| formula | theory | remark | work of separation W_sep [J m⁻²] |
|---|---|---|---|
| In(101) on LiCl(001) (rock salt structure) | ML-r2SCAN+rVV10 | this method failed a lab check | 0.25 |
| Ir(111) coating on KMgF3(110) | ML-r2SCAN+rVV10 | this method failed a lab check | 0.56 |
| Rh(111) on Ti-ended Ti2AlN(0001) (211 MAX structure) | ML-r2SCAN+rVV10 | this method failed a lab check | 6.41 |
| Ru(0001) coating on Ti-terminated Ti3AlC2(0001) | ML-r2SCAN+rVV10 | this method failed a lab check | 5.64 |
| Zn(0001) coating on tetragonal zirconia-structured HfO2(101) | ML-r2SCAN+rVV10 | this method failed a lab check | 0.57 |
| Ta(110) coating on YSi(010) | ML-r2SCAN+rVV10 | this method failed a lab check | 2.72 |
| RuAl(110) coating on Ti2N(101) | ML-r2SCAN+rVV10 | this method failed a lab check | 3.50 |
| TiN(001) on Sr-ended SrMoO3(001) (cubic perovskite structure) | ML-r2SCAN+rVV10 | this method failed a lab check | 0.92 |
| Au(111) on Ga-ended Ti2GaC(0001) (211 MAX structure) | ML-r2SCAN+rVV10 | this method failed a lab check | 2.54 |
| CoAl(110) coating on Nb2O5(100) | ML-r2SCAN+rVV10 | this method failed a lab check | 1.33 |
| Mo(110) coating on WSi2(110) | ML-r2SCAN+rVV10 | this method failed a lab check | 5.01 |
| Cu3Au(111) coating on SrHfO3(001) | ML-r2SCAN+rVV10 | this method failed a lab check | 1.11 |
| Hf(0001) on MgO(110) (rock salt structure) | ML-r2SCAN+rVV10 | this method failed a lab check | 2.51 |
| TiN(001) coating on corundum-structured In2O3(01−12) | ML-r2SCAN+rVV10 | this method failed a lab check | 1.91 |
| TiAl(101) coating on ZrC(110) | ML-r2SCAN+rVV10 | this method failed a lab check | 4.28 |
| Nb(110) coating on HfSi(111) | ML-r2SCAN+rVV10 | this method failed a lab check | 3.86 |
| RuAl(110) coating on N-terminated ε-TaN-structured TaN(11−21) | ML-r2SCAN+rVV10 | this method failed a lab check | 3.23 |
| Cu(001) coating on LaInO3(100) | ML-r2SCAN+rVV10 | this method failed a lab check | 1.49 |
| K(110) coating on BaO-terminated BaZrO3(001) | ML-r2SCAN+rVV10 | this method failed a lab check | 0.30 |
| Ag(001) coating on Al-terminated Ta2AlC(0001) | ML-r2SCAN+rVV10 | this method failed a lab check | 2.67 |
| Be(0001) coating on polar orthorhombic hafnia-structured ZrO2(110) | ML-r2SCAN+rVV10 | this method failed a lab check | 1.51 |
| NiAl(110) coating on BeO(11−20) | ML-r2SCAN+rVV10 | this method failed a lab check | 0.58 |
| NiAl(110) coating on ZnWO4(010) | ML-r2SCAN+rVV10 | this method failed a lab check | 0.84 |
| Pb(001) coating on B2O3(01−11) | ML-r2SCAN+rVV10 | this method failed a lab check | 0.20 |